Estimated by a model fitted to DFT

When the complex formed by vanadium in an interstitial position and Cu in an interstitial position in beta-gallium oxide [C2/m, monoclinic] is calculated with estimated hybrid DFT (HSE06) (remark: shallow levels aren't counted), the (0/-) thermodynamic transition level above the valence band edge is 4.14 eV.

We ran ML-predicted hybrid DFT (HSE06) on As on O's site next to interstitial Co in HfO2 [Pca21] (remark: shallow levels aren't counted) and found that its (4+/3+) thermodynamic transition level above the valence band edge is 1.74 eV.